# Estimates from a network trained on simulations for real and hypothetical materials

Calculations on the (41-50) surface of YAm6O12 [R-3] with ML-DFT-r2SCAN yield a work function φ of 4.19 eV.
With ML-r²SCAN+rVV10, we obtain for amorphous Al49B28Si23 oxide (remark: a learned potential made the glass) a Young's modulus of 83 GPa.
Calculations on Pb₁₈Ti₅WO₃₆ [#8] with ML-r²SCAN+rVV10 yield a modulus of rigidity of 31.3 GPa.
Calculations on the Nb(100)–MoS₂ monolayer interface with ML-r²SCAN+rVV10 yield a work of separation without relaxation of 3.17 J m-2.
With ML-DFT-r2SCAN, we obtain for BaW₂O₆(SnO₃) [#62] an average electron effective mass of 2.13 m0.
With ML-r²SCAN+rVV10 with HSE06 band edges, we obtain for the Pb(111)–MoSSe monolayer (S side down) interface (remark: this method failed a lab check) an n-type Schottky barrier of 0.24 eV.
Calculations on Sc2Rh5Si3 [Cmc21] with ML-DFT-r2SCAN yield a K_0 of 189 GPa.
With ML-r²SCAN with HSE06 band edges, we obtain for a Va_S center in Ir₂MgSbTe₂S₂ [#5] (in the growth that favours it most) (remark: further charges may be stable) an energy of defect formation with the Fermi level at the gap centre of 1.90 eV.
Calculations on Ti₃Al(0001) deposited on ZrCr₃(100) [Pm3̄m] with ML-r²SCAN+rVV10 (remark: this method failed a lab check) yield an ideal work of separation (W_sep) of 4.01 J m-2.
Calculations on monolayer Sb2Te3 on PdTe2 with ML-r²SCAN+rVV10 yield a work of separation without relaxation of 0.32 J m-2.
With ML-DFT-r2SCAN, we obtain for the Ni₃Si/InAs(110) contact a specific interfacial energy of 1.26 J m-2.
With ML-r²SCAN with hybrid band edges, we obtain for a-BeZnO₂/GaN (remark: a learned potential made the glass; this method failed a lab check) a conduction band offset ΔE_c (positive if lower in GaN) of 0.85 eV.